Crystal, Symmetry, Theory, Shear modulus [GPa]
ordered Ra2SrSe1.5S1.5, #164, ML-r²SCAN+rVV10, 24.9
ordered K0.2Na0.8Cl, #12, ML-r²SCAN+rVV10, 14.8
strontium gallium oxide Sr5Ga6O14, #14, ML-r²SCAN+rVV10, 39.6
Cs3Pa2Tl6Hg2F23, #72, ML-r²SCAN+rVV10, 11.8